Formula & Space group & Case & Functional & Result \\
\hline
CaPa2CO4 & R-3m & - & ML-DD-RSH-CAM with spin-orbit coupling & estimated Eg 2.2 eV \\
Zn4SeS3 & P-43m & Zn migration by the interstitial mechanism, charge: 2, path: the easiest & ML-r²SCAN on a learned potential's paths & diffusion barrier 0.6 eV \\